Estimates, from a fitted model

# ML-estimated bandgap [electron volts]; ML-estimated Debye temperature [K]; ML-estimated atomic volume [Å³]; ML-estimated thermal conductivity λ [W/(m K)]; ML-estimated point of fusion [K]
Na<sub>2</sub>PbS<sub>4</sub>Sr: 2.3 225 24.5 1.2 1125
Li2MgGeO4: 6.0 587 10.88 7.8 1723
SF: 4.5 152 19.64 2.0 189
K<sub>3</sub>Cr<sub>2</sub>P<sub>3</sub>S<sub>11.95</sub>O<sub>0.05</sub>: 1.5 231 24.6 1.2 962
Cs2TeI2Cl4: 2.0 126 36.0 0.44 832
K7YbW8O29: 3.1 279 15.68 1.7 1230
Cs<sub>0.19</sub>Rb<sub>0.81</sub>SnI<sub>3</sub>: 1.6 115 43.3 0.30 643
InHSe: 1.9 162 22.6 2.0 557